A fitted model's guesses for real and hypothetical materials (not calculations):

1. FrLiAl₄Sb₂Te₄ (P1, triclinic): ML-HSE06 estimated band gap 2.05 eV
2. Ba₅Nb₄O₁₅ (P3̄c1, trigonal): ML-DD-RSH-CAM with spin-orbit coupling estimated band gap 5.43 eV
3. HgSr₂O₃ (Imm2, orthorhombic): ML-HSE06 estimated band gap 1.72 eV
4. Al72O71N24S (Cm): ML-HSE06 estimated band gap 4.89 eV
5. Li₂Zn₅TiS₈ (P4̄, tetragonal): ML-HSE06 estimated band gap 2.34 eV
6. Cs₂KNa₃Zr₃Cl₁₈ (P2₁/c, monoclinic): ML-HSE06 estimated band gap 4.94 eV
7. RhVSe₄ (Pmn2₁, orthorhombic): ML-HSE06 estimated band gap 0.00 eV
8. K₂Ta₂Ge₆Se₉S₉ (Cmc2₁, orthorhombic): ML-HSE06 estimated band gap 2.26 eV
9. InSiS (R3̄m, rhombohedral): ML-G0W0 with spin-orbit coupling estimated band gap 1.64 eV
10. Ca3AcCr2Ti2O12 (Pm): ML-HSE06 estimated band gap 1.21 eV
11. Ba₃Ag₂La₄ (C2/m, monoclinic): ML-HSE06 estimated band gap 0.00 eV
12. Ba₂RhH₅ (I4mm, tetragonal): an ML model of an optimally tuned hybrid with spin-orbit coupling estimated band gap 1.27 eV
13. Na₆NiF₈ (Fm3̄m, cubic): ML-HSE06 estimated band gap 6.46 eV
14. Cs4NaInPb8 (P31m): ML-HSE06 estimated band gap 0.67 eV
15. SrScGaO4 (P21/m): ML-DD-r2SCANH estimated band gap 6.55 eV
16. InVF₈ (P1̄, triclinic): ML-G0W0 with spin-orbit coupling estimated band gap 6.29 eV